| formula | space group | system | functional | remark | result |
|---|---|---|---|---|---|
| Ac3 B3 O15 Pd2 Si1(0001) slab | P3₁21, no. 152 | from the bulk band edges | ML-HSE06 hybrid DFT | - | ionization potential 6.65 eV |
| B16 Mg1 N16 | P6̄m2, no. 187 | - | ML-r²SCANh | - | formation energy -1.34 eV per atom |
| Cd2PoSe | Cmmm | - | ML-HSE06 hybrid DFT | - | predicted band gap 0.36 eV |
| In2 Rh5 Y1 | Cm, no. 8 | - | ML-r2SCAN meta-GGA | without LO-TO splitting | highest zone-center phonon frequency 233 cm⁻¹ |
| a-Se₀.₄₅S₀.₃₉Sb₀.₁₁Te₀.₀₅ | - | - | ML-r²SCAN+rVV10 | a learned potential made the glass | density 3.80 g/cm³ |
| Au | Fm3̄m, no. 225 | isolated S solute atom | ML-r2SCAN meta-GGA | - | heat of solution from its element 1.44 eV |
| Ca2CuPuO6 | C2/m | - | ML-r2SCAN meta-GGA | - | formation energy -2.60 eV per atom |
| Al1 Dy1 S6 Sr3 | P1̄, no. 2 | - | ML-r²SCAN+rVV10 | - | bulk modulus 54 GPa |